crystal & method & remark & n-SBH [eV] \\
\hline
Pt$_3$Sn on an O-terminated diamond(110) substrate & ML-r²SCAN with HSE06 band edges & this method failed a lab check & 3.1 \\
RuSb on ZnO(000-1) & ML-r²SCAN with HSE06 band edges & this method failed a lab check & 0.8 \\
Pt3Si on InAs(001) & ML-r²SCAN with HSE06 band edges & this method failed a lab check & -0.3 \\
TiC on a 6H-SiC(000$\bar{1}$) substrate & ML-r²SCAN with HSE06 band edges & this method failed a lab check & 0.1 \\
Ni3Si on GaN(0001) & ML-r²SCAN with HSE06 band edges & this method failed a lab check & 1.4 \\
Pd$_2$Ga on a Si(110) substrate, with interfacial Ba & ML-r²SCAN with HSE06 band edges & this method failed a lab check & 0.6 \\
Hf2Ga on β-Ga2O3(001) & ML-r²SCAN with HSE06 band edges & this method failed a lab check & -0.1 \\
YH$_2$ on an AlGaN$_2$(000$\bar{1}$) substrate & ML-r²SCAN with HSE06 band edges & this method failed a lab check & 1.6 \\
Ca5Si3 on GaN(10-10) & ML-r²SCAN with HSE06 band edges & this method failed a lab check & 1.0 \\
ZrAg on SiGe(110) & ML-r²SCAN with HSE06 band edges & this method failed a lab check & 0.6 \\
Ag$_3$Sn on a BAs(001) substrate & ML-r²SCAN with HSE06 band edges & this method failed a lab check & 1.4 \\
Rh$_3$Se$_8$ on a 4H-SiC(000$\bar{1}$) substrate & ML-r²SCAN with HSE06 band edges & this method failed a lab check & 1.8 \\
VPt on an InGaAs$_2$(110) substrate & ML-r²SCAN with HSE06 band edges & this method failed a lab check & -0.1 \\
V2C on GaAs(001) & ML-r²SCAN with HSE06 band edges & this method failed a lab check & 0.6 \\
PdGe on a GaN(000$\bar{1}$) substrate & ML-r²SCAN with HSE06 band edges & this method failed a lab check & 1.3 \\
TiAl3 on Si(110), with segregated B & ML-r²SCAN with HSE06 band edges & this method failed a lab check & 0.5 \\
Nb$_3$Ga on a ZnTe(001) substrate & ML-r²SCAN with HSE06 band edges & this method failed a lab check & 1.4 \\
Ta5Sb4 on SiGe(001) & ML-r²SCAN with HSE06 band edges & this method failed a lab check & 0.7 \\
Mo2C on ZnTe(110) & ML-r²SCAN with HSE06 band edges & this method failed a lab check & 1.0 \\
Zr2Si on InAlAs2(001) & ML-r²SCAN with HSE06 band edges & this method failed a lab check & 0.5 \\
CrP$_2$ on a diamond(100) substrate & ML-r²SCAN with HSE06 band edges & this method failed a lab check & 4.0 \\
Y$_2$Au on an O-terminated diamond(111) substrate & ML-r²SCAN with HSE06 band edges & this method failed a lab check & 4.3 \\
Pt$_2$Sn$_3$ on a H-terminated diamond(100) substrate & ML-r²SCAN with HSE06 band edges & this method failed a lab check & 4.9 \\
Y5Si3 on Ge(110) & ML-r²SCAN with HSE06 band edges & this method failed a lab check & 0.5 \\